# Learned estimates of DFT results for real and hypothetical materials (not simulated directly)

Rb4KReO6 (space group C2/m, No. 12) by ML-DFT-r2SCAN -> mean electron mass 1.31 electron masses